Neural-network predictions for real and hypothetical materials (not first-principles results).

crystal  functional  remark  hole barrier from the first layer into the second [eV]
SiGe (Ge fraction 0.53125)/Al0.6875Ga0.3125As0.75Sb0.25 heterostructure, pseudomorphic on GaAs(001)  ML-HSE06+SOC  this method failed a lab check  0.19